Cu₄InRh₁₂ [Im3̄] was studied in ML-r2SCAN meta-GGA, where its Poisson ratio equals 0.332.
ScFePdPt6 [R3] was studied in ML-r2SCAN meta-GGA, where its Poisson ratio equals 0.346.
Ba₂TeO [R3̄m] was studied in ML-r²SCAN+rVV10, where its Poisson ratio equals 0.291.
Within ML-r2SCAN meta-GGA, Sc₃Al₄Ni₄Sb [P4/mmm] is found to have a Poisson ratio of 0.295.
Y₇Be₇BPb₁₄ [P1̄] was studied in ML-r2SCAN meta-GGA, where its Poisson ratio equals 0.255.
Within ML-r²SCAN+rVV10, Ac₈AsSe₃S₄ [R3̄m] is found to have a Poisson ratio of 0.282.
Within ML-r2SCAN meta-GGA, Mg₂CuAu₉ [P4/mmm] is found to have a Poisson ratio of 0.419.
Sr3AgSnO6 [R-3c] was studied in ML-r2SCAN meta-GGA, where its Poisson ratio equals 0.301.
Within ML-r2SCAN meta-GGA, KLi3GeO4 [I41/a] is found to have a Poisson ratio of 0.263.
Within ML-r2SCAN meta-GGA, La₂AgNi₄Mg₃ [P4̄m2] is found to have a Poisson ratio of 0.379.
Within ML-r2SCAN meta-GGA, Sc₂Al₁₈Ni₆Pd₃ [P6/mmm] is found to have a Poisson ratio of 0.254.
Within ML-r2SCAN meta-GGA, SrRhBN [P4/nmm] is found to have a Poisson ratio of 0.304.
TiMnSi [P6̄2m] was studied in ML-r2SCAN meta-GGA, where its Poisson ratio equals 0.211.
Within ML-r2SCAN meta-GGA, CaCo2RhSi2 [P4mm] is found to have a Poisson ratio of 0.241.
NaLiTi₃Sn₃O₁₃ [P1̄] was studied in ML-r2SCAN meta-GGA, where its Poisson ratio equals 0.290.
Within ML-r²SCAN+rVV10, K₃LiU₂S₆ [Pnma] is found to have a Poisson ratio of 0.257.